Properties predicted by machine learning for real and hypothetical materials (not first-principles results).

When the β-Al0.75In0.25GaO3/β-Al1.5In0.5O3 heterojunction on a (010) β-Al0.5Ga1.5O3 substrate is calculated with an ML model of a dielectric-dependent hybrid + spin-orbit coupling (remark: this method failed a lab check), the CBM of β-Al1.5In0.5O3 relative to β-Al0.75In0.25GaO3 is 0.3 eV.

We ran ML-r2SCAN+rVV10 on amorphous 58.7La2O3-41.3HfO2 (mol%) (remark: a learned potential made the glass) and found that its formation energy is -3.7 eV/atom.

When the NbSe2–1L-WSSe (S side down) interface is calculated with ML-r2SCAN+rVV10, the rigid work of separation is 0.3 J/m2.

When a neutral Rh vacancy in CuRhS2 (R-3m) (Rh-rich) is calculated with ML-r2SCAN meta-GGA, the defect formation enthalpy ΔH_f is 3.1 eV.

When the AgYS2 (101) surface (No. 62) is calculated with ML-r2SCAN meta-GGA, the ionisation energy is 5.5 eV.

When In3ONSe2 (No. 12) is calculated with ML-r2SCAN and HSE06, the static dielectric constant ε_0 is 15.

We ran ML-r2SCAN meta-GGA on Bi2SiO4Te (Pbcm) and found that its electron effective mass m* is 0.3 mₑ.

We ran ML-r2SCAN+rVV10 on Gd10H18ScN2O8 (No. 14) and found that its estimated bandgap is 0.1 eV.

When Li4Ca2Sm6O13 (No. 164) is calculated with ML-r2SCAN meta-GGA (remark: without LO-TO splitting), the ω_max(Γ) is 670 cm⁻¹.

We ran ML-r2SCAN+U on MnTaLaO5 (Pmc21) and found that its E_form is -3.2 eV/atom.

When the (010) surface of CrVMoO7 (P-1) is calculated with ML-r2SCAN+U, the ionisation energy is 7.0 eV.

We ran ML-r2SCAN+U on NpCrMo2O7 (P2) and found that its modulus of rigidity (G) is 76 GPa.

When I4/mmm Ba2SnO4(001) on Fd-3m Si(110) is calculated with ML-r2SCAN+rVV10 with HSE06 band edges, the VBM of Ba2SnO4 relative to Si is -2.5 eV.

When SrPtTiO5 (Cm) is calculated with ML-HSE06 hybrid DFT, the estimated bandgap is 2.2 eV.

We ran ML-r2SCAN+rVV10 with HSE06 band edges on monolayer arsenene on HfN(100) (remark: this method failed a lab check) and found that its electron Schottky barrier is 0.4 eV.

When MgTh2S5 (No. 15) is calculated with ML-r2SCAN and HSE06, the static dielectric constant ε_0 is 22.

We ran ML-r2SCAN meta-GGA on Sr4GaIr4Ru (No. 12) and found that its estimated bandgap is 0.0 eV.

When P dissolved in Al at 500 K is calculated with ML-r2SCAN meta-GGA, the segregation free energy at grain boundaries (ΔF_seg) is -0.6 eV.

We ran ML-r2SCAN meta-GGA on SrZnOPo (No. 62) and found that its electron effective mass m* is 0.16 mₑ.

When the MgAs4(100)/LaSb5O12(10-14) heterojunction is calculated with ML-r2SCAN+rVV10 with HSE06 band edges, the VBM of MgAs4 relative to LaSb5O12 is 2.8 eV.

We ran ML-r2SCAN+rVV10 on Ba2ZnPt (R3m) and found that its unscreened plasma frequency is 2.6 eV.

We ran ML-r2SCAN meta-GGA on MgMn3FeNi3O11 (P-1) and found that its average linear thermal expansion coefficient at 300 K is 7 ppm/°C.

We ran ML-r2SCAN+rVV10 with HSE06 band edges on Cu(111) on Mg-ended KMgF3(001) (cubic perovskite structure) and found that its electron Schottky barrier is 4.9 eV.

When Zr5In3S (No. 159) is calculated with ML-r2SCAN meta-GGA, the estimated bandgap is 0.0 eV.